{"compound": "Sn (100)/single-layer PbI2 junction", "method": "ML-r²SCAN+rVV10", "unrelaxed work of separation [J/m²]": 0.2}
{"compound": "amorphous V69Si18La13 oxide", "method": "ML-r2SCAN meta-GGA", "remark": "a learned potential made the glass", "formation energy [eV/atom]": -2.7}
{"compound": "a-Ge25Si15Se60", "method": "ML-r²SCAN+rVV10", "remark": "a learned potential made the glass", "Young's modulus [GPa]": 19}
{"compound": "rhombohedral PbAl2O(BO3)2", "space_group": "#155", "method": "ML-r2SCAN meta-GGA", "hole mass [m_e]": 5}